A fitted model's guesses for possibly hypothetical materials:

[ML-r2SCAN] Hf2Mn2Al [P4/mbm]: shear modulus G = 64 GPa